Output of a DFT surrogate for materials that may not exist (not calculations)

ML-r2SCAN meta-GGA run on crystalline RuTa on top of Al2O3, with 7 O/nm² at the interface (remark: a learned potential made the glass) finished: unrelaxed Wad = 2.11 J m⁻²
ML-r2SCAN meta-GGA run on crystalline Pt3YN4 on top of Al2O3 (remark: a learned potential made the glass) finished: unrelaxed Wad = 1.67 J m⁻²
ML-r2SCAN meta-GGA run on CaTi on amorphous HfO2 (remark: a learned potential made the glass) finished: unrelaxed Wad = 3.20 J m⁻²
ML-r2SCAN meta-GGA run on BaGa on amorphous Al2O3 (remark: a learned potential made the glass) finished: unrelaxed Wad = 1.90 J m⁻²
ML-r2SCAN meta-GGA run on crystalline NbPt on top of ZrO2 (remark: a learned potential made the glass) finished: unrelaxed Wad = 3.64 J m⁻²
ML-r2SCAN meta-GGA run on Hf3Lu on top of ZrO2, with 2 O/nm² at the interface (remark: a learned potential made the glass) finished: unrelaxed Wad = 4.55 J m⁻²
ML-r2SCAN meta-GGA run on Hf3Lu on top of Al2O3 (remark: a learned potential made the glass) finished: unrelaxed Wad = 3.86 J m⁻²
ML-r2SCAN meta-GGA run on crystalline Zn3Ru on top of HfO2 (remark: a learned potential made the glass) finished: unrelaxed Wad = 1.21 J m⁻²
ML-r2SCAN meta-GGA run on Ru3Mn on amorphous Al2O3 (remark: a learned potential made the glass) finished: unrelaxed Wad = 1.63 J m⁻²
ML-r2SCAN meta-GGA run on Co3Rh on amorphous HfO2 (remark: a learned potential made the glass) finished: unrelaxed Wad = 1.93 J m⁻²
ML-r2SCAN meta-GGA run on Ti3In on top of HfO2 (remark: a learned potential made the glass) finished: unrelaxed Wad = 2.86 J m⁻²
ML-r2SCAN meta-GGA run on Ta3Ni on top of Al2O3 (remark: a learned potential made the glass) finished: unrelaxed Wad = 2.81 J m⁻²